ML-r²SCAN+U predicts that F6Mg2Sr (space group P21/m, monoclinic) (at a temperature of 300 K) has a k_L (no isotope scattering) of 3.4 W m⁻¹ K⁻¹.
ML-r²SCAN gives In2GeSe4 (space group I222) (at 300 K) a k_L (no isotope scattering) of 1.23 W m⁻¹ K⁻¹.
ML-r²SCAN predicts that silicon nitride (Si3N4) (space group C2/m, monoclinic) (temperature: 300) has a mean κ_lat at 300 K with no phonon–isotope scattering (r2SCAN phonon BTE) of 111 W m⁻¹ K⁻¹.
ML-r²SCAN+rVV10 gives As3NbS3Te8 (space group P21/c, monoclinic) (at a temperature of 300 K) a k_L (no isotope scattering) of 0.89 W m⁻¹ K⁻¹.
ML-r²SCAN predicts that Ag2Se3Zr (space group C2/m, monoclinic) (at a temperature of 300 K) has a k_L (no isotope scattering) of 0.62 W m⁻¹ K⁻¹.
ML-r²SCAN+D4 gives KPrCd2S4 (space group P-3m1) a mean κ_lat at 300 K with no phonon–isotope scattering (r2SCAN phonon BTE) of 3.16 W m⁻¹ K⁻¹.
ML-r²SCAN+rVV10 gives Ag2GeTe3 (space group Cmc21, orthorhombic) (at a temperature of 300 K) a k_L (no isotope scattering) of 0.54 W m⁻¹ K⁻¹.
ML-r²SCAN predicts that KIn10Cu2AsO20 (space group R3m) has a mean κ_lat at 300 K with no phonon–isotope scattering (r2SCAN phonon BTE) of 2.36 W m⁻¹ K⁻¹.
ML-r²SCAN predicts that O5Y2Zr (space group P-42m, tetragonal) (at a temperature of 300 K) has a k_L (no isotope scattering) of 4.3 W m⁻¹ K⁻¹.
ML-r²SCAN predicts that yttrium orthovanadate (YVO4) (space group Cmcm, orthorhombic) (at a temperature of 300 K) has a k_L (no isotope scattering) of 6.6 W m⁻¹ K⁻¹.
ML-r²SCAN+U predicts that Cl5Cs2OW (space group I4mm, tetragonal) (at a temperature of 300 K) has a k_L (no isotope scattering) of 0.59 W m⁻¹ K⁻¹.
ML-r²SCAN+rVV10 predicts that AgTbTe2 (space group P-421m, tetragonal) (at a temperature of 300 K) has a k_L (no isotope scattering) of 1.14 W m⁻¹ K⁻¹.